crystal  space group  functional  transverse contraction ratio
HfRhZn2  P-1  ML-DFT (r2SCAN)  0.35
ZrTaCu2Ge4  P4mm  ML-DFT (r2SCAN)  0.24
Ca2Pd4As3P  P-4m2  ML-DFT (r2SCAN)  0.40
OsRu2W2  R32  ML-DFT (r2SCAN)  0.29